# Approximate values from a learned model (not calculations)

ML-r²SCAN run on Hf (P63/mmc), dilute P dopant finished: heat of solution from its element = -0.81 eV
ML-r2SCAN+rVV10 run on ScAlTe3 (Ama2) finished: electron effective mass = 0.71 m_e